Rough figures, taken from calculations and perturbed at random

β-Si3N4 (space group P63/m), 1NN complex of substitutional C on the Si site with the Mg_Si substitutional defect; approximate HSE06; charge-neutral pair binding energy 2.93 eV
diamond cubic Si, nearest-neighbor pair of a F_i interstitial and the Si vacancy; approximate HSE06; association energy for v_Si(0) + F_i(+1) → v_Si–F_i(+1) 1.63 eV
wurtzite AlN, substitutional B on the Al site in the first coordination shell of a single Hf atom replacing Al; approximate HSE06; binding energy for all-neutral constituents 0.24 eV
tetragonal SnO, complex of a single In atom replacing Sn and K on the Sn sublattice at nearest-neighbour separation; approximate HSE06; neutral-state association energy 0.12 eV
monoclinic HfO2, substitutional carbon on the oxygen sublattice paired with zirconium at a hafnium site; approximate HSE06; Fermi-level-dependent binding energy at mid-gap 0.11 eV
monoclinic ZrO2, niobium substituting for zirconium beside germanium substituting for zirconium; approximate HSE06; binding energy with pair and constituents neutral -0.05 eV
Cu2O (space group Pn-3m), nearest-neighbor pair of Cl at an O site and Cl at an O site; approximate HSE06; binding energy in the neutral charge state 1.47 eV
rutile SnO2 (space group P42/mnm), N at an O site paired with a missing O atom; approximate HSE06; pair binding energy for a Fermi level at the conduction band's bottom 1.06 eV
HfZrO4 (space group Pc), La atom occupying a Hf site next to W in place of one Hf atom, an ordered alloy; approximate HSE06; binding energy (positive if they attract) (La_Hf(-1) + W_Hf(0) → La_Hf–W_Hf(-1)) -0.19 eV
α-Al2O3, Hf on Al's site next to La on Al's site; approximate HSE06 (remark: some electrons of Hf_Al–La_Al(-2) may be the host's own; the host may rearrange around Hf_Al–La_Al(-2); some electrons of Hf_Al(-2) may be the host's own); Fermi-level-dependent binding energy at the conduction band's bottom 0.46 eV
zinc-blende GaAs (space group F-43m), B on the Ga sublattice paired with As on the Ga sublattice at nearest-neighbour distance; approximate HSE06; energy gain upon As_Ga(+1) + B_Ga(0) → As_Ga–B_Ga(+1) 0.51 eV
4H-SiC, 1NN complex of As substituting for Si with one As atom in place of a host Si atom; approximate HSE06; binding energy of the complex formed via As_Si(+1) + As_Si(+1) → As_Si–As_Si(+2) -0.26 eV
wurtzite GaN, Si_Ga substitution beside substitutional Be on the Ga sublattice; approximate HSE06; binding energy (positive if they attract) (between neutral defects) 3.53 eV
beta-Ga2O3, tin in place of one gallium atom beside lithium substituting for gallium; approximate HSE06; defect-pair binding energy for Li_Ga(0) + Sn_Ga(+1) → Li_Ga–Sn_Ga(+1) 0.5 eV
rhombohedral LaAlO3 (space group R-3c), nearest-neighbor pair of a hydrogen atom at an interstitial site and a vacant oxygen site; approximate HSE06; binding energy (positive if they attract) (v_O(+2) + H_i(+1) → v_O–H_i(+3)) 0.25 eV
cubic Y2O3, substitutional N on the O sublattice next to a vacancy on the O site; approximate HSE06; complex binding energy for total charge +2 0.2 eV